Calculated results with some random noise added

Si, substitutional bismuth impurity paired with a native silicon interstitial | approximate hybrid DFT (HSE06) | charge-state transition level (+3/+1) referenced to the VBM 0.45 eV
monoclinic HfO2 in P21/c, N on O's site next to interstitial Cu | approximate hybrid DFT (HSE06) | charge-state transition level (+4/+2) referenced to the VBM 1.7 eV